Estimates for ideal, clean interfaces

ML-predicted r2SCAN+rVV10 predicts that a hexagonal Zr(10-10)/cubic ZrMo2(111) stack has an interface separation energy of 5.43 J/m^2. ML-predicted r2SCAN+rVV10 gives a hexagonal TaB2(0001)/tetragonal CuInS2(101) stack (remark: this method failed a lab check: work of separation) an interface separation energy of 3.19 J/m^2. ML-predicted r2SCAN+rVV10 predicts that a cubic MgS(100)/hexagonal AlN(10-10) stack has an interface separation energy of 1.12 J/m^2. ML-predicted r2SCAN+rVV10 gives a cubic ErAs(100)/hexagonal Os(0001) stack an interface separation energy of 2.73 J/m^2. ML-predicted r2SCAN+rVV10 predicts that a cubic ZnCr2O4(100)/tetragonal Cu2ZnGeTe4(001) stack has an interface separation energy of 1.21 J/m^2. ML-predicted r2SCAN+rVV10 gives Pmn21 Cu2CdGeS4(110) on P63mc GaN(10-10) an interface separation energy of 0.71 J/m^2. ML-predicted r2SCAN+rVV10 gives I41md TaP(101) on P-3m1 Sm2O2S(01-11) (remark: this method failed a lab check: work of separation) an interface separation energy of 1.4 J/m^2. ML-predicted r2SCAN+rVV10 predicts that I-4 ZnAl2Te4(100) on F-43m CdSe(100) has an interface separation energy of 1.51 J/m^2. ML-predicted r2SCAN+rVV10 predicts that a cubic Fe(110)/orthorhombic AuSn4(001) stack has an interface separation energy of 2.56 J/m^2. ML-predicted r2SCAN+rVV10 gives a cubic ZrRu(100)/orthorhombic MoP2(010) stack an interface separation energy of 4.13 J/m^2. ML-predicted r2SCAN+rVV10 gives a rhombohedral Ba2PCl(10-14)/cubic CdTe(100) stack an interface separation energy of 0.86 J/m^2. ML-predicted r2SCAN+rVV10 predicts that Cmce Ga(100) on P63/mmc CuS(0001) has an interface separation energy of 1.17 J/m^2. ML-predicted r2SCAN+rVV10 gives Pb(111)/Sr-ended orthorhombic perovskite-type SrHfO3(010) (remark: this method failed a lab check: a work of adhesion's change between two substrates) a work of interfacial separation per unit area of 0.57 J/m^2. ML-predicted r2SCAN+rVV10 predicts that a cubic Au(100)/orthorhombic Ru2Si(010) stack has an interface separation energy of 3.11 J/m^2. ML-predicted r2SCAN+rVV10 predicts that Pnma Ni2Si(001) on Im-3m W(110) has an interface separation energy of 5.06 J/m^2. ML-predicted r2SCAN+rVV10 gives a cubic Pd3Sn(111)/cubic YMg(111) stack an interface separation energy of 3.26 J/m^2. ML-predicted r2SCAN+rVV10 predicts that C2/m CuAl(11-2) on Fm-3m InTe(100) has an interface separation energy of 1.1 J/m^2. ML-predicted r2SCAN+rVV10 gives a rhombohedral In6WO12(12-3-1)/tetragonal ZnF2(110) stack an interface separation energy of 1.12 J/m^2. ML-predicted r2SCAN+rVV10 gives a monoclinic NbSb2(10-1)/hexagonal Ru7B3(10-10) stack an interface separation energy of 2.76 J/m^2. ML-predicted r2SCAN+rVV10 gives a hexagonal Ba4Ta2O9(0001)/hexagonal MoTe2(0001) stack an interface separation energy of 0.27 J/m^2. ML-predicted r2SCAN+rVV10 gives a tetragonal Nb21S8(100)/cubic DyH2(111) stack an interface separation energy of 1.87 J/m^2. ML-predicted r2SCAN+rVV10 gives P63/mmc Zr(10-10) on Im-3m Li(110) an interface separation energy of 1.75 J/m^2. ML-predicted r2SCAN+rVV10 gives Cmcm VB(001) on Fm-3m DyH2(111) an interface separation energy of 2.66 J/m^2. ML-predicted r2SCAN+rVV10 gives an orthorhombic Zr2Se(100)/TiSi2(021) (Cmcm) stack an interface separation energy of 2.34 J/m^2. ML-predicted r2SCAN+rVV10 predicts that a cubic TiW(111) [bcc (111)]/hexagonal ThIr5(11-21) stack has an interface separation energy of 5.24 J/m^2. ML-predicted r2SCAN+rVV10 gives a trigonal HfTe2(0001)/cubic Mo3Ge(111) stack an interface separation energy of 1.64 J/m^2. ML-predicted r2SCAN+rVV10 predicts that Pm-3m YAg(110) on Fm-3m BaF2(111) (remark: this method failed a lab check: work of separation) has an interface separation energy of 0.98 J/m^2. ML-predicted r2SCAN+rVV10 gives a cubic YB12(110)/rhombohedral MgPdF6(01-12) stack (remark: this method failed a lab check: work of separation) an interface separation energy of 3.88 J/m^2. ML-predicted r2SCAN+rVV10 predicts that a hexagonal Tm(10-10)/cubic K2SnCl6(100) stack (remark: this method failed a lab check: work of separation) has an interface separation energy of 1.38 J/m^2. ML-predicted r2SCAN+rVV10 predicts that Ir(111)/rock salt-type BaO(001) (remark: this method failed a lab check: a work of adhesion's change between two substrates) has a work of interfacial separation per unit area of 0.95 J/m^2. ML-predicted r2SCAN+rVV10 gives a cubic Rb3AuO(110)/monoclinic Bi2O3(010) stack an interface separation energy of 0.79 J/m^2. ML-predicted r2SCAN+rVV10 gives a cubic AuZn(111)/cubic BaF2(111) stack (remark: this method failed a lab check: work of separation) an interface separation energy of 0.86 J/m^2.